Machine-learning estimates, not calculations

film of Nb₅B₆ (010) on CrBr₃ (0001) / ML-r²SCAN+rVV10 (remark: this method failed a lab check: work of separation) / W_sep: 0.92 J/m^2
film of MoSi₂ (101) on Cu₂CdGeTe₄ (110) / ML-r²SCAN+rVV10 (remark: this method failed a lab check: work of separation) / W_sep: 1.39 J/m^2
film of TaN (101̄0) (P6̄2m) on CoSn₂ (101) / ML-r²SCAN+rVV10 / W_sep: 2.56 J/m^2
film of LiC (101) on AgScSe₂ (0001) / ML-r²SCAN+rVV10 / W_sep: 0.87 J/m^2
film of V₃B₂ (110) on CuAl₂ (101) / ML-r²SCAN+rVV10 / W_sep: 4 J/m^2
Pm-3m ErMg(111) on Pm-3m PrCd(100) / ML-r²SCAN+rVV10 / W_sep: 2.06 J/m^2
Cu(111) on AlN(10−10) (wurtzite structure) / ML-r²SCAN+rVV10 (remark: this method failed its lab check) / W_sep: 2.09 J/m^2
film of Ca (111) on CoSi₂ (110) / ML-r²SCAN+rVV10 / W_sep: 2.69 J/m^2
film of GdScO₃ (001) on Sr₂TiO₄ (001) / ML-r²SCAN+rVV10 / W_sep: 1.05 J/m^2
Pnnm FeAs2(101) on F-43m InP(100) / ML-r²SCAN+rVV10 / W_sep: 2.08 J/m^2
Pm-3m Ni3Ge(110) on Pm-3m PdCu3(110) / ML-r²SCAN+rVV10 / W_sep: 4.7 J/m^2
film of FeNi (100) on TiN (100) / ML-r²SCAN+rVV10 / W_sep: 2.28 J/m^2
film of LaCd (100) on IrO₂ (110) / ML-r²SCAN+rVV10 / W_sep: 4.9 J/m^2
film of TiAl₃ (112) on Zr (101̄0) / ML-r²SCAN+rVV10 / W_sep: 3.35 J/m^2
film of FeB (001) on KNbO₃ (100) / ML-r²SCAN+rVV10 (remark: this method failed a lab check: work of separation) / W_sep: 0.57 J/m^2
film of ZrB₁₂ (111) on LuMg (111) / ML-r²SCAN+rVV10 / W_sep: 5.07 J/m^2
NiAl (110)/CaO (110) stack / ML-r²SCAN+rVV10 (remark: this method failed a lab check: a work of adhesion's change between two substrates) / W_sep: 1.62 J/m^2
film of RuO₂ (110) on TbHg (110) / ML-r²SCAN+rVV10 / W_sep: 4.13 J/m^2
I4/mcm Ta5Ge3(101) on Imma BaAg2(011) / ML-r²SCAN+rVV10 / W_sep: 1.78 J/m^2
film of FeB (210) on CoGe (001) / ML-r²SCAN+rVV10 / W_sep: 3.48 J/m^2
film of Na (100) on Sr₂Nb₂O₇ (010) / ML-r²SCAN+rVV10 (remark: this method failed a lab check: work of separation) / W_sep: 0.74 J/m^2
film of ThN (100) on Cu₂ZnGeTe₄ (001) / ML-r²SCAN+rVV10 (remark: this method failed a lab check: work of separation) / W_sep: 1.91 J/m^2
R3m InGaZnO4(11-20) on Pnma GeS(100) / ML-r²SCAN+rVV10 / W_sep: 0.72 J/m^2
film of cubic HfO₂ (110) on AlSb (110) / ML-r²SCAN+rVV10 / W_sep: 1.35 J/m^2